All results below come from a machine-learned surrogate that estimates what the named method would give; none is a calculation or measurement. Some random noise has been added.

As for a vacant S site with a single Si atom replacing S as its nearest neighbour in bulk 2H-MoS2, the pair dissociation energy (energy needed to split the neutral pair into isolated neutral defects) with ML-HSE06 comes out at about 0.9 eV.
If you need the neutral binding energy (referenced to the two isolated neutral defects, positive if pairing is favoured) for interstitial W and the H-on-O substitution side by side in HfSiO4, ML-HSE06 gives 3.2 eV.
As for the As_S substitutional defect in the first coordination shell of the Hf-on-W substitution in bulk 2H-WS2 (remark: all defects neutral), the defect-defect binding energy with ML-HSE06 comes out at 0.0 eV.
Using ML-HSE06, we find that the complex binding energy (sum of the two neutral formation energies minus that of the neutral pair) for monoclinic HfO2 in which a vacancy left by a missing O atom has captured the Pd_i defect is 3.0 eV.
The ML-HSE06 value of the defect-defect binding energy for the nearest-neighbour configuration of interstitial Ti and an interstitial Ni atom in bixbyite In2O3 (remark: all defects neutral) is 1.08 eV.
The ML-HSE06 number for the binding energy (drop in energy from two distant neutral defects to one neutral pair) of Sr on the Cd sublattice paired with an interstitial O atom at nearest-neighbour distance in zinc-blende CdTe is 1.12 eV.
For a pair of adjacent defects in 3C-SiC comprising an extra Mn atom between lattice sites and interstitial Co, we find the ML-HSE06 binding energy (energy released when two neutral defects form a neutral pair) to be 2.2 eV.
Question: For a pair of adjacent defects in quartz-type GeO2 comprising one Cl atom in place of a host O atom and H at a site normally held by O (remark: all defects neutral), what is the defect-pair binding energy in ML-HSE06? Answer: about 2.5 eV.
Note that the ML-HSE06 pairing energy (isolated neutral defects minus neutral pair, positive if bound) for Zn at an interstitial site immediately neighbouring C substituting for O in litharge-type SnO is 1.3 eV.
Result for rutile GeO2 with a vacancy left by a missing Ge atom sitting right next to one In atom in place of a host Ge atom, ML-HSE06 level, pair binding energy (energy of the isolated neutral defects minus that of the neutral pair): about 1.5 eV.
Using ML-HSE06, we find that the pair stabilization energy (energy saved by combining two neutral defects into a neutral complex) for Mo occupying one Hf site in the first coordination shell of the Au_i defect in HfO2 (P21/c) is 1.1 eV.
Note on one Sc atom in place of a host Zn atom and vanadium at an interstitial site side by side in ZnS (remark: all defects neutral): pairwise binding energy with ML-HSE06 is 1.0 eV.
